ML-r²SCAN+rVV10 predicts that rhombohedral Sn3SrS4 in #166 has a shear modulus of 32.4 GPa. ML-r2SCAN predicts that tetragonal AlAg4Sr5 in #123 has a shear modulus of 16.1 GPa. ML-HSE06 gives monoclinic NiYCaF7 in #4 an electronic permittivity of 2.18. ML-r2SCAN predicts that a CoIr/a-HfSiO4 gate stack (remark: a learned potential made the glass) has a unrelaxed work of separation of 1.09 J/m². ML-HSE06 predicts that Cs3RhCl6 in C2/m has a predicted band gap of 3.60 eV. ML-r²SCAN+rVV10 predicts that the (103) surface of NaAcOBr2 in P4/nmm has an ionization energy of 5.69 eV. ML-r2SCAN predicts that monoclinic V2Be2RbCsS6 in #15 has a bulk modulus of 31.4 GPa. ML-r2SCAN gives non-crystalline Mg30Ge70 (remark: a learned potential made the glass; the modulus is about 15% above a fully relaxed glass's) a Young's modulus of 72 GPa. ML-r²SCAN+rVV10 predicts that monoclinic Ta2Te3 (20-1) with a tetragonal Pd4S (001) overlayer (remark: this method failed a lab check) has a work of separation of 1.57 J/m². ML-r2SCAN predicts that hexagonal Hg2CaO2 in #194 (remark: without LO-TO splitting) has a top optical phonon of 542 cm-1. ML-r2SCAN predicts that orthorhombic Sn4Ag2V3 in #22 has a plasma frequency of 2.10 eV. ML-r²SCAN with HSE06's shift predicts that amorphous Ta76Al15Nb9 oxide (remark: a learned potential made the glass; this method failed a lab check) has a predicted Tauc gap of 4.58 eV. ML-RPBE predicts that the (100) surface plane of orthorhombic Sn3GaPt2 in #54 has an adsorption energy of C by RPBE of 4.10 eV. ML-r²SCAN+rVV10 gives Ru (0001) on top of ZrSi (210) (FeB structure) (remark: this method failed a lab check) a work of separation of 4.24 J/m². ML-r²SCAN and r²SCAN+rVV10 predicts that BiSb3S6 in P21/m has a static permittivity of 89. ML-r2SCAN predicts that Ca3Zn2Ga in Cmmm has a plasma frequency of 5.50 eV. ML-r²SCAN+rVV10 with HSE06 band edges predicts that Na vacancy in Na3TlF6 in R3 (in the growth that favours it most) (remark: further charges may be stable) has a formation energy with Fermi level in mid gap of 0.97 eV. ML-HSE06 gives Cs3NbS4 in Pnma an electronic permittivity of 3.52. ML-r²SCAN+rVV10 predicts that monoclinic ZrH7C5I5 in #13 has a bulk modulus of 10.2 GPa. ML-r²SCAN+rVV10 predicts that P-3m1 CaMg2As2(0001) on Immm K2PtS2(011) (remark: this method failed a lab check) has a work of separation of 0.54 J/m². ML-r2SCAN predicts that monoclinic Ag7Pd4 in #8 has an energy of formation of -0.05 eV/atom. ML-r²SCAN+rVV10 predicts that the LiCl3 bilayer (remark: this method failed a lab check) has a work of separation of 0.226 J/m². ML-HSE06 gives Mn replacing Ga in triclinic GaLu5S9 in #2 (remark: further charges may be stable) a transition level above valence band (+1/0) of 0.14 eV. ML-PBEsol gives trigonal BaCaBe2B2O6F2 in #165 an energy of formation of -3.05 eV/atom. ML-r²SCAN+rVV10 gives monolayer BiOBr on Rh(100) a unrelaxed work of separation of 0.76 J/m². ML-r2SCAN gives a single Si ↔ Hf site swap in monoclinic HfBa3SiO8 in #14 (charge: 0) an energy to exchange two nearby atoms of 3.21 eV. ML-r²SCAN+rVV10 gives face-centered cubic Pt (111) with a tetragonal Si3Ge (112) [diamond structure (110)] overlayer, coincidence cell 2 (remark: this method failed a lab check) a work of separation of 4.21 J/m². ML-HSE06 predicts that the (101) surface plane of orthorhombic TlAs3O8 in #72 (from the bulk band edges) has an ionization energy of 7.79 eV. ML-r²SCAN+rVV10 gives non-crystalline Ga27Si35As38 (remark: a learned potential made the glass) a formation energy of -0.10 eV/atom. ML-r²SCAN+rVV10 predicts that In(101) on HfGeO4(112) (scheelite structure) (remark: this method failed a lab check) has a work of separation of 1.27 J/m². an ML model of the study of adsorption in HSE06+D4 (starting from r²SCAN's structures) predicts that the (0001) surface plane of hexagonal Al4RuZr in #191 has an adsorption energy of H by HSE06+D4 of -0.69 eV. ML-HSE06 gives monoclinic DyRbP4O12 in #15 an electronic permittivity of 2.50.